Provenance: each value below was estimated by a machine-learned model emulating the named method, and none was calculated or measured. Some random noise has been added.

Modelling the nearest-neighbour configuration of one W atom in an interstitial position and Zr occupying one Ge site in SiGe with ML-estimated HSE06, one finds that the defect binding energy (pair and separate parts all uncharged, positive means bound) is 1.1 eV.
The work of separation (relaxed separated slabs minus the joined interface, per unit area, with the impurity on its preferred side) obtained with ML-estimated r2SCAN+rVV10 for Mg(0001) on rock salt-type TiC(001) with 5.8e14 Ti atoms per square centimetre trapped beneath the film (remark: this method has passed no lab check, and failed one on pairs that react) is about 1.9 J/m2.
For the work of adhesion (energy per area to part the interface into relaxed surfaces, leaving the impurity where the energy is lower) for the Ir(001)/antifluorite-type Na2O(111) interface after the addition of a sheet density of 6.7e14 C atoms per cm² (remark: this method failed a lab check: a work of adhesion's change between two substrates), the ML-estimated r2SCAN+rVV10 value is 1.4 J/m2.
At the ML-estimated r2SCAN level, the dopant segregation energy for substitutional P sitting between the ScRh3 film and the Si(110) surface (remark: an idealized interface) is about -1.6 eV.
The table lists the ML-estimated r2SCAN+rVV10 work of separation for the Sn(100)-on-MoN(0001) (δ-MoN structure) interface carrying 2.6 O atoms per square nanometre (remark: this method has passed no lab check, and failed one on pairs that react) as 1.37 J/m².
In this work, the binding energy (neutral pair relative to its separate neutral parts, positive if bound) for one Ca atom in place of a host Sc atom and the Cl interstitial on neighbouring sites in bixbyite Sc2O3 at the ML-estimated HSE06 level is 0.98 eV.
With the ML-estimated r2SCAN functional, the interfacial segregation energy for the Co interstitial located at the Si(001)/NiAs2 boundary (remark: an idealized interface) works out to about -1.1 eV.
The neutral-interstitial binding energy that ML-estimated HSE06 assigns to a vacancy with one S on neighbouring lattice sites in Ge (Fd-3m) with interstitial Cl attached is about 3.0 eV.
Estimated defect-defect binding energy for Ru occupying one Ge site next to Be at a site normally held by Si in SiGe, ordered as zinc blende (the real alloy is random) (remark: all defects neutral) (ML-estimated HSE06): 0.6 eV.
The entry for a film of NiAl(110) on Li2O(110) (antifluorite structure) with an amount of Si equivalent to 1/3 ML at the interface (remark: this method failed a lab check: a work of adhesion's change between two substrates) records the ML-estimated r2SCAN+rVV10 separation energy per unit area (after relaxation, impurity kept on the side that minimizes the energy) as about 1.7 J/m².
The ML-estimated HSE06 prediction for the defect binding energy (pair and separate parts all uncharged, positive means bound) of the nearest-neighbour configuration of the Mg-on-W substitution and an interstitial O atom in WS2 (P63/mmc) is 1.06 eV.
In the ML-estimated r2SCAN description of a single B interstitial at the W5Si3/Si(111) interface (remark: an idealized interface), the interface segregation energy (referenced to the dopant inside the semiconductor, negative if the best interface site attracts it) is about -3.0 eV.
